{"formula": "intermetallic Rh4BeIn3", "sg": "R3", "xc": "ML-r2SCAN meta-GGA", "electrical resistivity times electron MFP [×10⁻¹⁶ Ω m²]": 17.8}
{"formula": "Ca4CeZn2Ga3Pd6", "sg": "P4mm", "xc": "ML-r2SCAN meta-GGA", "spin polarization of the density of states at the Fermi level [%]": 16}
{"formula": "mercury platinum fluoride HgPtF6", "sg": "R-3", "case": "absolute temperature 300 K", "xc": "ML-r2SCAN+U", "phonon thermal diffusivity Dph [mm²/s]": 0.66}
{"formula": "intermetallic Ca4Y3Ti6Zn2", "sg": "P4/mnc", "xc": "ML-r2SCAN meta-GGA", "imaginary part of the interband dielectric function at 0.75 eV": 44.3}